Surrogate-model predictions for materials that may not exist

According to ML-r2SCAN+rVV10, the (0001) facet of BiKSb (P63/mmc) has a work function of 1.79 eV.
At the ML-r2SCAN+rVV10 level, a Zr(0001) contact to single-layer GaS shows a unrelaxed work of separation of 5.73 J/m².
At the ML-r2SCAN meta-GGA level, the dilute limit of Ag doping in Rh shows a heat of solution from its element of 1.13 eV.
According to ML-r2SCAN+rVV10, Nb2O5-doped PbO glass (7.5 mol% Nb2O5) (remark: a learned potential made the glass) has a Young's modulus of 31.3 GPa.
According to ML-r2SCAN meta-GGA, Ag3Al18Cu4Pt3Sr8 (C2/m) has a bulk modulus of 66 GPa.
According to ML-r2SCAN meta-GGA, BaK2S4Th (P2) has an energy of formation of -2.06 eV/atom.
According to ML-r2SCAN+U, TiGa5Cu2O10 (F-43m) has a shear modulus of 54 GPa.
At the ML-r2SCAN with HSE06 band edges level, the point defect Cu_{Ga} in CuGa3InS5 (P1) (remark: further charges may be stable) shows a transition level above valence band (0/-1) of 0.62 eV.
At the ML-HSE06 hybrid DFT level, the point defect Cr_{Mg} in spinel Er2MgSe4 (remark: further charges may be stable; 4f levels left out) shows a transition level above valence band (0/-1) of 1.75 eV.
According to ML-r2SCAN+rVV10, the Cd(0001)/Bi2O3(−101) interface (remark: this method failed a lab check) has a work of separation of 0.49 J/m².
According to ML-r2SCAN+rVV10, Bi2O3/Ta2O5-doped TiO2 glass (7.9 mol% Bi2O3 and 4.5 mol% Ta2O5) (remark: a learned potential made the glass) has a Young's modulus of 109 GPa.
At the ML-r2SCAN with HSE06 band edges level, the point defect v_{O} in BGeO5Sr2 (Fm-3m) (under the most favorable growth conditions for the defect) (remark: further charges may be stable) shows a formation energy with Fermi level in mid gap of 1.51 eV.
According to ML-r2SCAN+rVV10 with HSE06 band edges, the Os(0001)/CaO(110) interface has an electron barrier of 2.27 eV.
At the ML-r2SCAN meta-GGA level, the (012) facet of Hf2ReW3 (Pmma) shows a surface energy of 3.42 J/m2.
At the ML-r2SCAN+rVV10 with HSE06 band edges level, F on O's site in PtSe2O5 (C2/c) (remark: further charges may be stable) shows a transition level above valence band (+1/0) of 1.51 eV.
According to ML-r2SCAN+D3, S70Ge18As12 glass (remark: a learned potential made the glass) has a formation energy of -0.16 eV/atom.